# Approximate values from a learned model for known or invented materials (not simulated directly)

With ML-r2SCAN+D3, we obtain for a-Ge₀.₁₇Si₀.₂₃As₀.₂Te₀.₃₁Se₀.₀₉ (remark: a learned potential made the glass) an energy of formation (E_form) of 0.02 eV atom⁻¹.
With ML-r2SCAN+D3, we obtain for a-Ge₀.₂₈Si₀.₁₈Te₀.₃Se₀.₂₄ (remark: a learned potential made the glass) an energy of formation (E_form) of -0.05 eV atom⁻¹.
Calculations on amorphous silicon tantalum oxynitride (Ta/(Si+Ta) = 0.17, N/(N+O) = 0.26) with ML-r2SCAN (remark: a learned potential made the glass) yield an energy of formation (E_form) of -2.33 eV atom⁻¹.
With ML-r2SCAN, we obtain for amorphous 79.3SiO₂–12MgO–4.3Al₂O₃–4.3La₂O₃ (mol%) (remark: a learned potential made the glass) an energy of formation (E_form) of -3.00 eV atom⁻¹.
With ML-r2SCAN+D3, we obtain for amorphous Sb14Si7Te51S28 (remark: a learned potential made the glass) an energy of formation (E_form) of -0.12 eV atom⁻¹.
With ML-r2SCAN, we obtain for amorphous aluminum yttrium silicon oxynitride (Y/(Al+Y+Si) = 0.25, Si/(Al+Y+Si) = 0.21, N/(N+O) = 0.05) (remark: a learned potential made the glass) an energy of formation (E_form) of -3.15 eV atom⁻¹.
Calculations on a-As₀.₁₃Te₀.₁₅Se₀.₇₂ with ML-r2SCAN+D3 (remark: a learned potential made the glass) yield an energy of formation (E_form) of 0.07 eV atom⁻¹.
Calculations on amorphous strontium silicon tantalum oxynitride (Si/(Sr+Si+Ta) = 0.28, Ta/(Sr+Si+Ta) = 0.21, N/(N+O) = 0.23) with ML-r2SCAN (remark: a learned potential made the glass) yield an energy of formation (E_form) of -2.69 eV atom⁻¹.